# Neural-network predictions for real and hypothetical materials

[ML-r²SCAN] amorphous Y2O3-Al2O3-La2O3-SiO2 (molar ratio 31.5:25.2:23.4:19.8) (remark: a learned potential made the glass): formation energy = -3.47 eV per atom
[ML-r²SCAN] amorphous Si81Re12Al7 oxynitride with 35% N (remark: a learned potential made the glass): estimated band gap (tail states included) = 2.40 eV
[ML-r²SCAN+rVV10 with HSE06 band edges] hexagonal lanthanum bromide (11-20) with a rhombohedral ferric oxide (10-11) overlayer: VBO (Fe2O3 relative to LaBr3) = 0.25 eV
[ML-r²SCAN+rVV10] amorphous In66N20Zr14 oxide (remark: a learned potential made the glass): elastic modulus = 104 GPa
[ML-r²SCAN with HSE06's shift] amorphous ZrO2-Y2O3 (molar ratio 79.5:20.5) (remark: a learned potential made the glass; this method failed a lab check): estimated Tauc band gap = 5.19 eV
[ML-r²SCAN+rVV10] Ta2Nb5 (space group I4/mmm): modulus of rigidity = 37.4 GPa
[ML-r²SCAN] Ti3Au (space group Pm-3n), Au and Ti on each other's sites, charge: 0: formation energy of a close antisite pair = 1.38 eV
[ML-r²SCAN+rVV10] ordered Sr0.5Ca0.5ZnC2O6 (space group Fdd2): formation energy from the elements = -2.04 eV per atom
[ML-HSE06] Na2Li4Lu4O9 (space group C2/m): static dielectric constant ε0 = 15.3
[ML-r²SCAN] amorphous Ge40As38Te13S9 (remark: a learned potential made the glass): static dielectric constant = 22.3
[ML-r²SCAN] amorphous Al0.56Ga0.41Y0.03O0.91N0.39 (remark: a learned potential made the glass): estimated band gap (tail states included) = 2.76 eV
[ML-r²SCAN] Y2Pd4Zn3 (space group Cmce): incompressibility = 116 GPa
[ML-r²SCAN] Zn5Ga3Ag (space group I4/mmm), (001) surface: work function = 4.24 eV
[ML-r²SCAN] GeMo2Te5 (space group P-6m2): estimated energy band gap = 0.07 eV
[ML-HSE06 with spin–orbit coupling] AlP0.0625As0.9375/In0.5625Al0.0625Ga0.375P heterostructure (substrate: GaAs(001)) (remark: this method failed a lab check): VBO (AlAs0.9375P0.0625 relative to In0.5625Al0.0625Ga0.375P) = -0.09 eV
[ML-r²SCAN] RaNp(PO4)2 (space group C2/c): estimated energy band gap = 1.68 eV
[ML-r²SCAN] Zn2Mn11S12 (space group C2): estimated energy band gap = 1.21 eV
[ML-r²SCAN] Ta2Nb3Tc4 (space group C2/m): modulus of rigidity = 116 GPa
[ML-r²SCAN+rVV10] cubic rubidium chloride (100) deposited on tetragonal lanthanum oxyfluoride (001) (remark: this method failed a lab check): ideal work of separation = 0.52 J/m2
[ML-r²SCAN+rVV10] (11-1)-oriented CrTi2Se4 surface (space group C2/m): work function = 4.69 eV
[ML-r²SCAN] Ti2GaN (space group P6_3/mmc), neutral vacancy on the N sublattice (V_N), N-rich: formation energy E_f = 4.97 eV
[ML-r²SCAN] Hg2HfO4 (space group Fddd): static dielectric constant ε0 = 14.0
[ML-r²SCAN with HSE06 band edges] chromium monoboride/InAlP2(001) Schottky junction (remark: this method failed a lab check): n-SBH = 1.08 eV
[ML-vdW-DF3-opt2] Sr2Sc2Se5 (space group P-1): estimated energy band gap = 1.22 eV
[ML-HSE06 with spin–orbit coupling] Ga0.4375In0.5625As/AlP0.0625As0.9375 heterostructure (substrate: GaAs(110)) (remark: this method failed a lab check): CBO (AlAs0.9375P0.0625 relative to In0.5625Ga0.4375As) = 0.43 eV
[ML-r²SCAN+rVV10 with HSE06 band edges] cubic zinc sulfide (111)B covered by body-centered cubic niobium(100), lattice match 3 (remark: this method failed a lab check): n-SBH = 1.41 eV
[ML-r²SCAN] (112)-oriented Gd2Pd2Zn surface (space group Immm): work function = 3.40 eV
[ML-r²SCAN] Mg4MnSe5 (space group C2/m), temperature: 300: average LTC at room temperature excluding isotope scattering, from r2SCAN Boltzmann transport calculations = 4.0 W/(m K)
[ML-r²SCAN] Mg5Sc6Tl (space group Immm): electron-phonon resistivity at 300 K = 51 μΩ-cm
[ML-r²SCAN with HSE06 band edges] ZrCr2/diamond(110) Schottky junction (remark: this method failed a lab check): n-SBH = 4.08 eV
[an ML model of a dielectric-dependent hybrid with spin–orbit coupling] KSb0.5Ta0.5O3/yttrium indium oxide heterostructure (substrate: NdScO3(001)) (remark: this method failed a lab check): CBO (YInO3 relative to KTa0.5Sb0.5O3) = 0.49 eV
[ML-r²SCAN] Na6ZrAl5BiSb (space group P6/mmm): incompressibility = 34.5 GPa